| formula | space group | method | result |
|---|---|---|---|
| In8SY2 | P4/mmm | ML-DFT-r2SCAN | intraband plasma frequency 5.0 eV |
| Sn5AsSe4 | I4/mmm | ML-r2SCAN+rVV10 | intraband plasma frequency 3.5 eV |
| BiIn2Se4 | Imma | ML-r2SCAN+rVV10 | intraband plasma frequency 3.1 eV |
| Co12In2LaNi4Sn15 | Pnma | ML-DFT-r2SCAN | intraband plasma frequency 1.9 eV |
| Y6MgRh2 | Immm | ML-DFT-r2SCAN | intraband plasma frequency 1.6 eV |
| Al6SV | P4/mmm | ML-DFT-r2SCAN | intraband plasma frequency 3.6 eV |
| Ag4Ga2Ge2Y3 | Cm | ML-DFT-r2SCAN | intraband plasma frequency 3.2 eV |
| CaMgSn | P6_3/mmc | ML-DFT-r2SCAN | intraband plasma frequency 1.3 eV |
| CrLa3MgNiPd10 | P6_3mc | ML-DFT-r2SCAN | intraband plasma frequency 2.2 eV |
| AlRhSi | I4mm | ML-DFT-r2SCAN | intraband plasma frequency 4.2 eV |
| B4Fe2Mn | Immm | ML-r2SCAN+rVV10, from the Fermi surface | ⟨ħω_p⟩ 2.9 eV |
| Al8IrSr2 | P4/mmm | ML-DFT-r2SCAN | intraband plasma frequency 4.4 eV |
| N3P3V2Zr4 | P-4m2 | ML-DFT-r2SCAN | intraband plasma frequency 2.5 eV |
| AuHf4N2Zn | P-6m2 | ML-DFT-r2SCAN | intraband plasma frequency 3.6 eV |
| ordered Hf0.75Zr0.25N | Pm-3m | ML-r2SCAN, from the Fermi surface | ⟨ħω_p⟩ 9.0 eV |
| MnPdRhS4 | Pnma | ML-DFT-r2SCAN | intraband plasma frequency 1.6 eV |
| Al3AsS | Pnma | ML-DFT-r2SCAN | intraband plasma frequency 2.6 eV |
| Co8Cu4Sr3V12Y6 | C2/m | ML-DFT-r2SCAN | intraband plasma frequency 1.7 eV |
| SbSe2Te3Y6 | C2/m | ML-r2SCAN+rVV10 | intraband plasma frequency 3.4 eV |
| C3La2Ti5 | R-3m | ML-DFT-r2SCAN | intraband plasma frequency 2.9 eV |
| Au4Bi3InPd8 | Cmce | ML-DFT-r2SCAN | intraband plasma frequency 3.9 eV |
| RuIrGaAl | Pmmm | ML-DFT-r2SCAN | intraband plasma frequency 6.4 eV |
| Cu2InSc | Pmma | ML-DFT-r2SCAN | intraband plasma frequency 4.3 eV |
| Mg6V3Ru4Rh11 | C2 | ML-DFT-r2SCAN | intraband plasma frequency 3.0 eV |
| CaZn5 | P6/mmm | ML-DFT-r2SCAN | intraband plasma frequency 6.3 eV |
| Ga2NiSr6 | P-62m | ML-DFT-r2SCAN | intraband plasma frequency 2.0 eV |
| Co2Pd8Zn | C2/m | ML-DFT-r2SCAN | intraband plasma frequency 4.2 eV |
| YbSi4Ge2 | I4cm | ML-DFT-r2SCAN | intraband plasma frequency 2.7 eV |
| MnMoO | Pmn21 | ML-DFT-r2SCAN | intraband plasma frequency 2.3 eV |
| Y8Sb3AsTe4 | R-3m | ML-r2SCAN+rVV10 | intraband plasma frequency 3.9 eV |
| Mg2Pd3Sr | P6/mmm | ML-DFT-r2SCAN | intraband plasma frequency 5.2 eV |
| AuIr6Rh | C2/m | ML-DFT-r2SCAN | intraband plasma frequency 5.7 eV |